Values estimated by a neural network for known or invented materials (not first-principles results)

* β-Al0.5In0.5GaO3/β-Al0.25In0.25Ga1.5O3 on β-In0.5Ga1.5O3(001): an ML model of a dielectric-dependent hybrid+SOC (remark: this method failed a lab check) valence band offset (β-Al0.5In0.5GaO3 relative to β-Al0.25In0.25Ga1.5O3) 0.12 eV
* Ba0.5Pb0.5HfO3/KNbO3 on SrHfO3(001): an ML model of a dielectric-dependent hybrid+SOC (remark: this method failed a lab check) valence band offset (Ba0.5Pb0.5HfO3 relative to KNbO3) 0.26 eV
* interface of strontium titanate with LaAl0.25Lu0.75O3 grown on NdGaO3(001): an ML model of a dielectric-dependent hybrid+SOC (remark: this method failed a lab check) valence band offset (SrTiO3 relative to LaAl0.25Lu0.75O3) -0.39 eV
* interface of LaGa0.25Sc0.75O3 with Ba0.5Ca0.5Zr0.25Hf0.75O3 grown on SrZr0.5Hf0.5O3(001): an ML model of a dielectric-dependent hybrid+SOC (remark: this method failed a lab check) valence band offset (LaGa0.25Sc0.75O3 relative to Ba0.5Ca0.5Zr0.25Hf0.75O3) 0.56 eV
* interface of β-Al0.75In0.25GaO3 with β-Al1.25In0.25Ga0.5O3 grown on β-Al0.25In0.25Ga1.5O3(010): an ML model of a dielectric-dependent hybrid+SOC (remark: this method failed a lab check) valence band offset (β-Al0.75In0.25GaO3 relative to β-Al1.25In0.25Ga0.5O3) 0.16 eV
* interface of PbHf0.25Sn0.75O3 with silver niobate grown on Ba0.5Sr0.5TiO3(001): an ML model of a dielectric-dependent hybrid+SOC (remark: this method failed a lab check) valence band offset (PbHf0.25Sn0.75O3 relative to AgNbO3) -0.22 eV
* NaTaO3/La0.5Y0.5Ga0.5Sc0.5O3 on Sr0.5Ca0.5SnO3(001): an ML model of a dielectric-dependent hybrid+SOC (remark: this method failed a lab check) valence band offset (NaTaO3 relative to La0.5Y0.5Ga0.5Sc0.5O3) -0.04 eV
* interface of strontium hafnate with Sr0.5Pb0.5HfO3 grown on La0.5Y0.5ScO3(001): an ML model of a dielectric-dependent hybrid+SOC (remark: this method failed a lab check) valence band offset (SrHfO3 relative to Sr0.5Pb0.5HfO3) -1.23 eV
* interface of Ba0.5Sr0.5Hf0.5Ti0.5O3 with PbTi0.25Ge0.75O3 grown on AgNbO3(001): an ML model of a dielectric-dependent hybrid+SOC (remark: this method failed a lab check) valence band offset (Ba0.5Sr0.5Hf0.5Ti0.5O3 relative to PbTi0.25Ge0.75O3) -1.10 eV
* interface of lead metastannate with calcium hafnate grown on PbSn0.5Ti0.5O3(001): an ML model of a dielectric-dependent hybrid+SOC (remark: this method failed a lab check) valence band offset (PbSnO3 relative to CaHfO3) 0.83 eV
* β-La1.25In0.75O3/β-Al0.75In0.5Ga0.75O3 on β-Al0.75In0.5Ga0.75O3(−201): an ML model of a dielectric-dependent hybrid+SOC (remark: this method failed a lab check) valence band offset (β-La1.25In0.75O3 relative to β-Al0.75In0.5Ga0.75O3) 0.32 eV
* interface of lanthanum scandate with Sr0.5Ca0.5Zr0.75Ti0.25O3 grown on PbSnO3(001): an ML model of a dielectric-dependent hybrid+SOC (remark: this method failed a lab check) valence band offset (LaScO3 relative to Sr0.5Ca0.5Zr0.75Ti0.25O3) 0.29 eV
* interface of lanthanum aluminate with potassium niobate grown on BiAl0.75Sc0.25O3(001): an ML model of a dielectric-dependent hybrid+SOC (remark: this method failed a lab check) valence band offset (LaAlO3 relative to KNbO3) 0.04 eV
* interface of β-(In0.125Ga0.875)2O3 with β-(Al0.375Ga0.625)2O3 grown on β-Al0.5Ga1.5O3(001): an ML model of a dielectric-dependent hybrid+SOC (remark: this method failed a lab check) valence band offset (β-In0.25Ga1.75O3 relative to β-Al0.75Ga1.25O3) 0.09 eV
* interface of Ba0.5Sr0.5Hf0.25Ti0.75O3 with K0.5Ag0.5TaO3 grown on KTaO3(001): an ML model of a dielectric-dependent hybrid+SOC (remark: this method failed a lab check) valence band offset (Ba0.5Sr0.5Hf0.25Ti0.75O3 relative to K0.5Ag0.5TaO3) -0.06 eV
* PbTi0.25Ge0.75O3/BaTiO3 on SrTiO3(001): an ML model of a dielectric-dependent hybrid+SOC (remark: this method failed a lab check) valence band offset (PbTi0.25Ge0.75O3 relative to BaTiO3) 0.64 eV